Estimated by a model fitted to DFT

According to ML-estimated r2SCAN+rVV10, hexagonal Ru(10-10) grown on cubic Pd$_{3}$Sn(100) has an interface separation energy of 4.35 J/m^2.

According to ML-estimated r2SCAN+rVV10, P63/mmc Nb2AlC(0001) on R-3m Bi2Se3(0001) (remark: this method failed a lab check: work of separation) has an interface separation energy of 3.02 J/m^2.

According to ML-estimated r2SCAN+rVV10, face-centered cubic Rh(100) grown on tetragonal Ba$_{2}$HfS$_{4}$(101) (remark: this method failed a lab check: work of separation) has an interface separation energy of 2.34 J/m^2.

At the ML-estimated r2SCAN+rVV10 level, tetragonal Ta$_{3}$B$_{2}$(100) grown on hexagonal MoP(10-10) shows an interface separation energy of 4.31 J/m^2.